At the ML-r2SCAN meta-GGA level, Mn4Sr2C4Se3N8 in P4/mbm, tetragonal shows a ΔEf of -0.64 eV per atom. At the ML-r2SCAN meta-GGA level, NiGaPt4Er2 in P-3m1, trigonal shows a ΔEf of -1.04 eV per atom. At the ML-r²SCAN+rVV10 level, Nb4Se3O16 in P3121, trigonal shows a ΔEf of -2.07 eV per atom. According to ML-r²SCAN+rVV10, C22H18CoN2O10 in P-1 has a ΔEf of -0.42 eV per atom. At the ML-GGA-PBEsol level, Ga4La2Ba6O15 in Cc, monoclinic shows a ΔEf of -2.66 eV per atom. According to ML-r2SCAN meta-GGA, Ca9La3Cu4SbIr3 in I4/mmm, tetragonal has a ΔEf of -0.41 eV per atom. At the ML-r²SCAN+rVV10 level, TaSBr3 in P21/m, monoclinic shows a ΔEf of -1.03 eV per atom. At the ML-r2SCAN meta-GGA level, KSr(NH2)3 in P21/c shows a ΔEf of -0.55 eV per atom.